Task: estimate the ML-r²SCAN+rVV10 result for 1L-MoSe2/NiSi2(111).
Answer: unrelaxed work of separation 0.39 J/m²

Q: What does ML-r²SCAN+rVV10 give for monolayer α-In2Se3 (tetrahedral In down) on ZrTe2?
A: The unrelaxed work of separation is 0.26 J/m².

Q: What does ML-r²SCAN+rVV10 give for 1L-SnO/RuO2(110)?
A: The unrelaxed work of separation is 1.58 J/m².

Task: estimate the ML-r²SCAN+rVV10 result for 1L-GeS/Ru(0001).
Answer: unrelaxed work of separation 2.50 J/m²

Q: What does ML-r²SCAN+rVV10 give for 1L-WSSe (Se side down)/HfN(100)?
A: The unrelaxed work of separation is 0.98 J/m².

Task: estimate the ML-r²SCAN+rVV10 result for monolayer α-In2Se3 (octahedral In down) on TiC(100).
Answer: unrelaxed work of separation 0.57 J/m²

Task: estimate the ML-r²SCAN+rVV10 result for monolayer ZrS2 on 1T-TaS2.
Answer: unrelaxed work of separation 0.25 J/m²

Task: estimate the ML-r²SCAN+rVV10 result for monolayer WSi2N4 on Zn(10-10).
Answer: unrelaxed work of separation 0.35 J/m²

Task: estimate the ML-r²SCAN+rVV10 result for 1L-Bi2Se3/Pd(111).
Answer: unrelaxed work of separation 1.56 J/m²

Q: What does ML-r²SCAN+rVV10 give for monolayer WSSe (Se side down) on Y(10-10)?
A: The unrelaxed work of separation is 1.39 J/m².

Task: estimate the ML-r²SCAN+rVV10 result for 1L-BiOBr/Pt(110).
Answer: unrelaxed work of separation 0.72 J/m²

Q: What does ML-r²SCAN+rVV10 give for 1L-Bi2Se3/Ti(10-11)?
A: The unrelaxed work of separation is 5.96 J/m².

Q: What does ML-r²SCAN+rVV10 give for 1L-h-BN/Pt(111)?
A: The unrelaxed work of separation is 0.49 J/m².

Task: estimate the ML-r²SCAN+rVV10 result for 1L-PbI2/Ru(10-11).
Answer: unrelaxed work of separation 1.14 J/m²

Task: estimate the ML-r²SCAN+rVV10 result for 1L-PdS2/NbSe2.
Answer: unrelaxed work of separation 0.30 J/m²

Task: estimate the ML-r²SCAN+rVV10 result for 1L-SnS2/Pb(110).
Answer: unrelaxed work of separation 0.53 J/m²